Estimates, from a fitted model

Columns: ML-estimated electrical resistivity [μΩ cm]; ML-estimated formation enthalpy per atom [eV/atom]; ML-estimated characteristic Debye temperature [K]; ML-estimated thermal conductivity λ [W/(m K)]
Fe₅SiO₂ = 163 -0.9 450 7.6
I4/mmm TbRh2Sn2 = 43.6 -0.8 260 19.4
PrCo2Al2C = 85 -0.47 410 9.2
SrGa₂Ni₂ = 30.2 -0.43 260 27.0
Be₃HgN = 53 -0.35 440 23.0
RbCo₂Te₂ = 222 -0.42 170 1.96
TbB₂Rh₂C = 59 -0.61 370 21.3
AlTa₃ = 92 -0.16 240 11.9